Predictions of a model fitted to DFT for known or invented materials (not calculations):

We ran ML-r2SCAN on trigonal Sr₇Al₁₃ (space group P3̄m1, no. 164) and found that its reflectance at 633 nm is 55.1 %.
We ran ML-r2SCAN on SrZnO2 (space group Pnma) (at 300 K) and found that its median speed of heat-carrying phonons is 2.73 km/s.
When NaNiMn12Fe3W6O36 (space group P1) is calculated with ML-r2SCAN+U, the largest gap in the vibrational density of states (VDOS) is 33 1/cm.
When ScRhSi3 (space group I4mm) is calculated with ML-r2SCAN, the luminous transmittance T_lum for a 10 nm thin film is 17.0 %.
We ran ML-r2SCAN+rVV10 on BaCaMgAsP (space group Cmc21) and found that its transverse contraction ratio is 0.231.
We ran ML-r2SCAN+rVV10 on Mo₅Si₃(110) [I4/mcm] on a Pd₃Sn(100) [Pm3̄m] substrate and found that its contact potential across the interface is -0.43 eV.
When monoclinic La₃Y₇Si₆B₃Pd₆Rh₁₂ (space group Cm, no. 8) is calculated with ML-r2SCAN, the elastic stiffness C44 is 57.2 GPa.
When monoclinic Al₉Fe₃Si₄Rh₁₈Au₆ (space group P2₁/m, no. 11) is calculated with ML-r2SCAN, the ρλ along the worst axis is 52 ×10⁻¹⁶ Ω m².
When rhombohedral La₂MgTe₃ (space group R3̄c, no. 167) is calculated with ML-r2SCAN+rVV10, the largest intraband plasma frequency is 2.65 eV.
We ran ML-r2SCAN+rVV10 with HSE06 band edges on Si on P's site in CuP10 (space group P-1) (in the growth that favours it most) (remark: further charges may be stable) and found that its formation energy E_f of the defect with charge 0 for a Fermi level at the top of the valence band is 1.48 eV.
When tetragonal HfSb (space group P4/mmm, no. 123) is calculated with ML-r2SCAN+rVV10, the formation energy with SOC is -0.47 eV atom⁻¹.
When V14In4CuC7S5 (space group P-3m1) is calculated with ML-r2SCAN, the ħω_p (intraband, unscreened) is 2.31 eV.